| compound | method | remark | E-modulus [GPa] |
|---|---|---|---|
| non-crystalline GeSiSeS (atomic ratio Ge:Si:Se:S = 41:19:24:16) | ML-r2SCAN+rVV10 | a learned potential made the glass | 43.8 |
| non-crystalline ZrCuN (atomic ratio Zr:Cu:N = 40:31:29) | ML-DFT-r2SCAN | a learned potential made the glass; the modulus is about 15% above a fully relaxed glass's | 131 |